{"formula": "V2Ga5 contact to diamond(110)", "xc": "ML-r2SCAN", "energy per unit interface area [J/m²]": 3.69}